Crystal  Symmetry  Method  Phonon contribution to the Helmholtz free energy (T = 1000 K) [meV/atom]
CsLiN2H4Te2O6  P-1  ML-DFT-r2SCAN  -147
monoclinic yttrium indium aluminum sulfide YIn$_{2}$AlS$_{6}$  No. 15  ML-DFT-r2SCAN  -358
tetragonal cesium barium bromide Cs$_{2}$BaBr$_{4}$  No. 122  ML-r2SCAN+rVV10  -601
CrZnTeO6  P42nm  ML-r2SCAN+U  -181